{"formula": "Ra3Ta2VO9", "sg": "P-3m1", "case": "at 300 K", "xc": "ML-r²SCAN+U", "isotopically pure lattice thermal conductivity [W/(m K)]": 7}
{"formula": "amorphous Al75Ta8Co12Ti5", "xc": "ML-r2SCAN meta-GGA", "remark": "a learned potential made the glass", "density [g/cm³]": 4.9}